# Surrogate-model predictions for materials that may not exist (not simulated directly)

| Compound | Method | Remark | Electron barrier height [eV] |
|---|---|---|---|
| GaN–a-Al$_{0.5}$Be$_{0.5}$O$_{1.07}$N$_{0.12}$ interface | ML-r²SCAN with hybrid band edges | a learned potential made the glass; this method failed a lab check | 2.60 |